Estimated by a model fitted to DFT

| compound | space group | system | functional | remark | result |
|---|---|---|---|---|---|
| diamond cubic silicon | - | Pt_Si-Crᵢ pair | surrogate HSE06 | shallow levels aren't counted | (0/+1) level relative to the valence band maximum 0.36 eV |
| monoclinic gallium(III) oxide | - | Zn_Ga-Crᵢ pair | surrogate HSE06 | - | pairing energy ((Zn_Ga–Crᵢ)⁺¹ from Zn_Ga⁻¹ + Crᵢ⁺², energy cost of separating the pair) 1.27 eV |
| m-hafnia | - | Se_O-Sn_Hf pair | ML-HSE06 | - | pairing energy ((Se_O–Sn_Hf)⁺⁴ from Se_O⁺⁴ + Sn_Hf⁰, energy cost of separating the pair) 0.46 eV |
| corundum (aluminum oxide) | - | Ge_Al-Feᵢ pair | ML-estimated HSE06 | - | pairing energy (Fermi level at the conduction band minimum, energy cost of separating the pair) 1.2 eV |
| ZrSiO4 | I41/amd | Ca migration by the interstitial mechanism, zircon-type, charge +2 | ML-predicted r2SCAN | - | migration barrier 0.25 eV |
| low quartz (silicon dioxide) | - | Se_O-Zr_Si pair | ML-predicted HSE06 | shallow levels aren't counted | (−2/−1) level relative to the valence band maximum 7.27 eV |
| 4H-silicon carbide | - | C_Si-Nb_Si pair | estimated HSE06 | shallow levels aren't counted | (0/+1) level relative to the valence band maximum 1.61 eV |
| wurtzite ZnO | P63mc | B on Zn's site next to Na on Zn's site | ML-estimated HSE06 | - | pairing energy (neutral defects, energy cost of separating the pair) 3.32 eV |
| titania | I4₁/amd | diffusion of interstitial Co, anatase, doubly positive | estimated r2SCAN | - | migration barrier 0.78 eV |
| aluminum nitride | P6₃mc | Al-vacancy-assisted migration of Al-site Ba, wurtzite, net charge -4 | surrogate r2SCAN | - | migration barrier 2.91 eV |
| HZO | Pc | Be_Zr-K_Zr pair, an ordered alloy | estimated HSE06 | - | pairing energy (neutral defects, energy cost of separating the pair) 1.59 eV |
| zinc-blende gallium(III) arsenide | - | Feᵢ-Liᵢ pair | estimated HSE06 | - | pairing energy ((Feᵢ–Liᵢ)⁺¹ from Feᵢ⁰ + Liᵢ⁺¹, energy cost of separating the pair) 0.14 eV |
| cubic boron arsenide | F4̄3m | Se_As-Hᵢ pair | surrogate HSE06 | - | pairing energy (neutral defects, energy cost of separating the pair) 2.03 eV |
| cubic yttria | - | Zn_Y-Zr_Y pair | surrogate HSE06 | - | pairing energy (neutral defects, energy cost of separating the pair) 4.55 eV |
| m-zirconium dioxide | - | Cl_O-In_Zr pair | ML-estimated HSE06 | - | pairing energy (Fermi level at the conduction band minimum, energy cost of separating the pair) 0.9 eV |
| beryllia | P6₃mc | diffusion of interstitial S, wurtzite, doubly positive | ML-estimated HSE06 | - | migration barrier 1.94 eV |